Input parameters for Hg0.96Zn0.04S (F-43m): ML-estimated compression modulus = 59 GPa
the potassium barium oxide K6BaO4 (ML-estimated heat conductivity: 1.33 W/(m K))
Hi all, just a reminder that the ML-estimated Debye temperature of KMn0.98Cd0.02P (P4/nmm) is 330 K.
Figure 3. Structure of Pr0.7La0.3CrO3, whose ML-estimated thermal conductivity k is 3.91 W/(m K).
The ML-estimated total thermal conductivity of ErBa4B3O10 (room temperature) is 1.54 W/mK.
If I recall correctly, KRbWCl6 has an ML-estimated highest phonon frequency of 373 wavenumbers.
the zirconium titanium selenide Zr0.98Ti0.02Se0.9's ML-estimated electron work function is 3.9 electron volts.
Summary
the chromium ruthenium arsenide CrRuAs
ML-estimated thermal conductivity: 6.7 W m⁻¹ K⁻¹